# ML estimates for known or invented materials

Calculations on diffusion of interstitial Tl in K5TlCl6 (C2/m, monoclinic) (ion charge: 1, path: the easiest) with ML-r²SCAN+rVV10 on a learned potential's paths yield a migration barrier of 0.36 eV.